Machine-learning estimates, not calculations

crystal, theory, remark, work of separation [J/m²]
Fm-3m SnF3(100) on Fddd Sc2S3(001), surrogate r2SCAN+rVV10, -, 0.7
rhombohedral NaYS2(10-14) covered by tetragonal ZrSiS(001), surrogate r2SCAN+rVV10, this method failed a lab check: work of separation, 0.39
cubic Li3Sb(111) covered by hexagonal BN(0001), surrogate r2SCAN+rVV10, -, 0.3
hexagonal VB2(10-12) covered by hexagonal Sr(0001), surrogate r2SCAN+rVV10, -, 2.36
rhombohedral CuCrO2(1-102) covered by tetragonal LaOF(100), surrogate r2SCAN+rVV10, -, 1.04
orthorhombic Y3TaO7(110) covered by rhombohedral Sb(0001), surrogate r2SCAN+rVV10, this method failed a lab check: work of separation, 0.4
hexagonal Nb2AlC(0001) covered by hexagonal VP(10-10), surrogate r2SCAN+rVV10, -, 4.02
cubic TiN(100) covered by tetragonal MnPd(001), surrogate r2SCAN+rVV10, -, 2.35